Surrogate-model predictions

surrogate r2SCAN+rVV10 run on Pm-3m FeNi3(100) on Fd-3m MgCu2(100) finished: work of separation = 3.73 J/m²
surrogate r2SCAN+rVV10 run on VNi₃(101) (I4/mmm)/LaCd(110) (Pm-3m) stack finished: work of separation = 3.52 J/m²
surrogate r2SCAN+rVV10 run on CuZn(110) on MoO2(100) (tugarinovite structure) (remark: this method has passed no lab check, and failed one on pairs that react) finished: work of separation = 1.39 J/m²
surrogate r2SCAN+rVV10 run on film of Ag(001) on HfC(110) (rock salt structure) (remark: this method has passed no lab check, and failed one on pairs that react) finished: work of separation = 2.45 J/m²
surrogate r2SCAN+rVV10 run on Nb₃Sn(111) (Pm-3n)/In₂Si₂O₇(110) (C2/m) stack (remark: this method failed a lab check: work of separation) finished: work of separation = 2.31 J/m²
surrogate r2SCAN+rVV10 run on Pm-3m YPt3(111) on Fm-3m Cu(110) finished: work of separation = 3.39 J/m²
surrogate r2SCAN+rVV10 run on Fd-3m Ge(110) on F-43m TiNiSn(100) finished: work of separation = 2.31 J/m²
surrogate r2SCAN+rVV10 run on TbAs(100) (Fm-3m)/Ga(111) (Cmce) stack finished: work of separation = 1.15 J/m²
surrogate r2SCAN+rVV10 run on Pm-3n Nb3Au(111) on Fd-3m Bi2Ru2O7(111) finished: work of separation = 4.84 J/m²
surrogate r2SCAN+rVV10 run on Pd(110) (Fm-3m)/AgCd₂GaS₄(100) (Pmn2₁) stack (remark: this method failed a lab check: work of separation) finished: work of separation = 2.12 J/m²
surrogate r2SCAN+rVV10 run on Pm-3m ZrRh3(111) on P63/mmc AuSn(0001) finished: work of separation = 3.17 J/m²
surrogate r2SCAN+rVV10 run on HfN(100) (Fm-3m)/Ir(110) (Fm-3m) stack finished: work of separation = 3.95 J/m²
surrogate r2SCAN+rVV10 run on Pm-3m HoTl(111) on Pnma BaSi2O5(100) (remark: this method failed a lab check: work of separation) finished: work of separation = 1.1 J/m²
surrogate r2SCAN+rVV10 run on Sn(100) (I4₁/amd)/KNO₃(11-20) (R3m) stack (remark: this method failed a lab check: work of separation) finished: work of separation = 0.29 J/m²
surrogate r2SCAN+rVV10 run on Mg₂Ge(110) (Fm-3m)/RbBr(100) (Fm-3m) stack finished: work of separation = 0.33 J/m²
surrogate r2SCAN+rVV10 run on film of Co(0001) on HfO₂(101) (tetragonal zirconia structure) (remark: this method failed a lab check: a work of adhesion's change between two substrates) finished: work of separation = 1.41 J/m²